# Predictions of a model fitted to DFT for known or invented materials (not first-principles results)

Within ML-r2SCAN with HSE06 band edges, O on N's site in Ta3N5 (space group Cmcm) (remark: further charges may be stable) is found to have a donor level (0/+1) above Ev of 2.28 eV.
The Ca_Sc defect in Sc2TeSe2 (space group Immm, no. 71) was studied in ML-r2SCAN+rVV10 with HSE06 band edges (remark: further charges may be stable), where its donor level (0/+1) above Ev equals 0.01 eV.
Within ML-HSE06, the S_Si defect in CuIn3Si2S2 (space group P-4m2, no. 115) (remark: further charges may be stable) is found to have a donor level (0/+1) above Ev of 0.81 eV.
Within ML-HSE06, the Ba_i defect in BaCdHfTe4 (space group Ama2, no. 40) (remark: further charges may be stable) is found to have a donor level (0/+1) above Ev of 1.90 eV.
Within ML-DD-RSH-CAM, the P_i defect in P4O6 (space group P21/m, no. 11) (remark: further charges may be stable) is found to have a donor level (0/+1) above Ev of 3.22 eV.
Ni on Mg's site in MgGe2O5 (space group P-1) was studied in ML-HSE06 (remark: further charges may be stable), where its donor level (0/+1) above Ev equals 0.97 eV.
Within ML-PBE0, the Ni_O defect in Sc2O3 (space group C2/m, no. 12) (remark: further charges may be stable) is found to have a donor level (0/+1) above Ev of 3.64 eV.
Within ML-r2SCAN with HSE06 band edges, the Zr_Ho defect in HoCuS2 (space group Pnma, no. 62) (remark: further charges may be stable; 4f levels left out) is found to have a donor level (0/+1) above Ev of 1.84 eV.
Vanadium at the scandium position in ScSbTe3 (space group Pnma, no. 62) was studied in ML-HSE06 (remark: further charges may be stable), where its donor level (0/+1) above Ev equals 0.01 eV.
The Al_Mg defect in MgSb2O4 (space group P42/mbc, no. 135) was studied in ML-HSE06 (remark: further charges may be stable), where its donor level (0/+1) above Ev equals 3.32 eV.
The Au_Mg defect in Mg2Ge (space group Fm-3m, no. 225) was studied in ML-HSE06 (remark: further charges may be stable), where its donor level (0/+1) above Ev equals 0.09 eV.
Within ML-DD-RSH-CAM, the O_Cl defect in BeCl2 (space group Ibam, no. 72) (remark: further charges may be stable) is found to have a donor level (0/+1) above Ev of 2.51 eV.